Al3Ni2Sr (P6/mmm, no. 191); ML-r2SCAN+rVV10; bulk modulus: 96 GPa